# Learned estimates of DFT results for possibly hypothetical materials

Formula  Symmetry  System  Functional  Remark  Result
CuTl3F9  C2221  -  ML-HSE06  -  estimated energy gap 1.92 eV
Pbca HfO2(011) on F-43m AlP(100)  -  -  ML-r²SCAN+rVV10  this method failed a lab check  work of separation (WoS) 1.92 J m⁻²
amorphous Zn0.7Sc0.3O1.15 on 4H-SiC  -  -  ML-r²SCAN with hybrid band edges  a learned potential made the glass; this method failed a lab check  ΔEc (Zn0.7Sc0.3O1.15 relative to 4H-SiC) -1.10 eV
orthorhombic Ca2Sn(001) deposited on cubic InP(110)  -  -  ML-r²SCAN+rVV10 with HSE06 band edges  -  ΔEv (Ca2Sn relative to InP) 1.25 eV
Hf29.7Ti2.7Si1O66.7 glass  -  -  ML-r2SCAN  a learned potential made the glass  static dielectric constant ε0 19.1
Hf2(SN2)F6  #127  -  ML-r2SCAN  -  static relative permittivity 8.9
Ag2SiSe2S  Cmc21  (100) surface  ML-r2SCAN  -  VBM depth below vacuum 5.69 eV
GaAl2N3  #9  nitrogen on the gallium site  ML-HSE06  further charges may be stable  transition level ε(+/0) measured from the VBM 2.24 eV
Cmcm HfSi2(010) on P4mm BaTiO3(100), fit 3  -  -  ML-r²SCAN+rVV10 with HSE06 band edges  this method failed a lab check  Schottky barrier height for electrons 0.19 eV
Nb19.4Si12.9O54.1N13.5 glass  -  -  an ML model of a learned potential  -  density 3.97 g/cc
V15CuTe8Se8S8  C2/m  (20-1) surface  ML-RPBE  -  CO adsorption energy (RPBE) -0.63 eV
GeSiSb glass (atomic ratio Ge:Si:Sb = 11:12:77)  -  -  ML-r²SCAN+D3  a learned potential made the glass  formation energy E_f 0.02 eV per atom